ZrSiS₃Se (space group Cmc2₁); ML-r²SCAN+rVV10; mean electron effective mass 0.83 electron masses
NaNb₀.₂₅Sb₀.₇₅O₃/LaScO₃ interface, strained to K₀.₅Ag₀.₅Ta₀.₇₅Sb₀.₂₅O₃ (001); an ML model of a dielectric-dependent hybrid+SOC (remark: this method failed a lab check); electron barrier from the first layer into the second 2.97 eV
interface between Ru(0001) and MoSi₂(110) (molybdenum disilicide structure); ML-r²SCAN+rVV10 (remark: this method failed a lab check); work of separation 5.06 J/m²
La₈Ge₅P (space group I4̄), P–La antisite pair, charge: 0; ML-DFT (r2SCAN); energy to exchange two nearby atoms 4.42 eV
lanthanum iron copper oxide La₃FeCu₂O₈ (space group Amm2); ML-DFT (r2SCAN); bulk modulus 146 GPa
ErCu4In8 (space group I4/mmm), (111) surface; ML-RPBE; adsorption energy of H by RPBE -0.05 eV
thallium lead selenide TlPb₂Se₃ (space group C222); ML-r²SCAN+rVV10; formation energy -0.52 eV per atom
Sc₂O₃(100) [Ia3̄] with a KI(100) [Fm3̄m] overlayer; ML-r²SCAN+rVV10 (remark: this method failed a lab check); work of separation 0.81 J/m²
Hf3Pt4 (space group R-3), (4-3-11) surface; ML-r²SCAN+rVV10; work function 4.28 eV
intermetallic Y₂Sc₃RuSn₂ (space group P4/mmm); ML-DFT (r2SCAN); formation energy -0.68 eV per atom
Cmc21 Rb2Se3(010) on P-3m1 Ag2F(10-10); ML-r²SCAN+rVV10 (remark: this method failed a lab check); work of separation 0.89 J/m²
terbium osmium aluminum phosphide Tb₂OsAl₄P₂ (space group I4/mmm), (001) surface plane; ML-RPBE; adsorption energy of OH by RPBE -1.14 eV
MnSnCl4 (space group P-1); ML-DFT (r2SCAN); static dielectric constant 19.8
iron nickel germanide FeNi₁₀Ge₃ (space group Cmmm); ML-DFT (r2SCAN); estimated band gap 0.00 eV
beryllium oxide BeO (space group P6₃mc), Cu interstitial (Cuᵢ); ML-r²SCAN with HSE06 band edges (remark: further charges may be stable); transition level above valence band (0/-1) 7.08 eV
intermetallic RhPd₄Au (space group C2/m); ML-DFT (r2SCAN); estimated band gap 0.00 eV